Estimated by a model fitted to DFT

zinc-blende GaAs, 1NN complex of the Si-on-Ga substitution with an extra Li atom between lattice sites by surrogate HSE06 => E_B (neutral) -0.13 eV